Output of a DFT surrogate for real and hypothetical materials (not simulated directly).

Task: estimate the ML-r2SCAN with hybrid band edges result for the Zr0.8Ta0.2O2.1/gallium nitride interface (remark: a learned potential made the glass; this method failed a lab check).
Answer: ΔE_c (Zr0.8Ta0.2O2.1 relative to GaN) 1.31 eV

Task: estimate the ML-r2SCAN with hybrid band edges result for the Ho0.9Ti0.1O1.55/gallium nitride interface (remark: a learned potential made the glass; this method failed a lab check; 4f levels left out).
Answer: ΔE_c (Ho0.9Ti0.1O1.55 relative to GaN) 1.44 eV

Q: What does ML-r2SCAN with hybrid band edges give for the Al0.5Ta0.5O1.45N0.36/monolayer molybdenum ditelluride interface (remark: a learned potential made the glass; this method failed a lab check)?
A: The ΔE_c (Al0.5Ta0.5O1.45N0.36 relative to MoTe2) is 0.66 eV.

Task: estimate the ML-r2SCAN with hybrid band edges result for the Nb0.9La0.1O2.4/4H-SiC interface (remark: a learned potential made the glass; this method failed a lab check).
Answer: ΔE_c (Nb0.9La0.1O2.4 relative to 4H-SiC) -0.16 eV